Estimates, from a fitted model

Columns: ML-estimated fundamental band gap [electronvolts]; ML-estimated Debye temperature [kelvin]; ML-estimated hardness H [GPa]
cubic PtO₀.₉₇Pd₀.₀₃ (space group No. 225) = 0.96 263 6.3
NH₄As₀.₆₄F₀.₃₆ = 5.18 276 1.14
K₀.₀₄Na₃.₉₆MgSi₂Se₆ = 2.93 229 2.19
Cs₂TbAg₃Te₄ = 1.54 144 1.22
Yb₃EuAsSe₇ = 1.12 205 2.36
SeI = 1.73 116 0.430
Ga₄NiHgSe₈ = 1.59 217 2.73
C0.2Pt0.8O = 1.36 256 6.7